Surrogate-model predictions

Y3Al5O12 (Ia-3d), vanadium migration by the interstitial mechanism, garnet, charge +3 by surrogate r²SCAN -> migration barrier 1.17 eV
zinc-blende AlAs (F-43m), Al monovacancy and one O atom in place of a host As atom side by side by surrogate HSE06 -> association energy for O_As(+1) + v_Al(-1) → O_As–v_Al(0) 1.79 eV
monoclinic ZrO2, nearest-neighbor pair of a Nb_Zr substitution and Ba substituting for Zr by estimated HSE06 (remark: shallow levels aren't counted) -> ε(-1/-2) above the valence band maximum 4.23 eV
BN (F-43m), one Ti atom in place of a host B atom next to Be occupying one B site by surrogate HSE06 -> binding energy with pair and constituents neutral 4.7 eV
α-quartz SiO2, substitutional Ge on the Si sublattice paired with an extra, interstitial Be atom by ML-predicted HSE06 -> neutral-state association energy 1.34 eV
wurtzite ZnO (P63mc), single Be atom replacing Zn paired with the Mn-on-Zn substitution at nearest-neighbour distance by ML-estimated HSE06 -> binding energy with pair and constituents neutral 0.08 eV
SiGe, ordered as zinc blende (the real alloy is random), substitutional As on the Si site as a nearest neighbour of the Fe interstitial by ML-predicted HSE06 -> binding energy (Fermi level at the valence band's top) -0.34 eV
germanium, complex of a Te atom occupying a Ge site and substitutional Te on the Ge sublattice by ML-estimated HSE06 -> binding energy (positive if they attract) (between neutral defects) -0.13 eV
rhombohedral LaAlO3 (R-3c), Sr on La's site next to interstitial Cu by ML-HSE06 (remark: shallow levels aren't counted) -> +1/0 thermodynamic level below the CBM 2.83 eV
Sc2O3, S atom at an interstitial site in the -2 charge state, bixbyite by ML-predicted HSE06 -> activation energy for migration 1.83 eV
c-In2O3, Ag on In's site next to interstitial Cu by estimated HSE06 (remark: shallow levels aren't counted) -> transition level above valence band (+1/0) 1.32 eV
cubic Y2O3, nearest-neighbour pair of Li at a site normally held by Y and one Zn atom in place of a host Y atom by ML-predicted HSE06 -> binding energy (Fermi level at mid-gap) -0.21 eV
Cu2O (Pn-3m), Na interstitial as a nearest neighbour of interstitial K by surrogate HSE06 -> binding energy (positive if they attract) (Fermi level at the conduction band's bottom) -0.47 eV
wurtzite AlN, Ag_Al-Zn_Al complex by ML-HSE06 (remark: shallow levels aren't counted) -> ε(-2/-3) referenced to the valence band edge 2.99 eV
θ-Al2O3, Fe on Al's site next to Ge on Al's site by estimated HSE06 -> pair binding energy for a Fermi level at the valence band's top -0.74 eV
4H-SiC, complex of phosphorus at a silicon site and a silicon vacancy by ML-estimated HSE06 -> binding energy for P_Si(+1) + v_Si(-2) → P_Si–v_Si(-1) 1.23 eV